A fitted model's guesses for known or invented materials (not simulated directly):

CeH2CP2O6 [C2/m], at 300 K | ML-r²SCAN+U | median speed (heat carriers): 2.90 km/s
Ca10La5Sc2AgAu12 [P4/mmm] | ML-r2SCAN meta-GGA | permittivity at 633 nm (ε1): -7.8